Machine-learning estimates, not calculations

Formula, Theory, Remark, W_sep [J m-2]
YNi2(111) [Fd-3m]/PbSe(111) [Fm-3m] interface, ML-estimated r2SCAN+rVV10, this method failed a lab check: work of separation, 2.69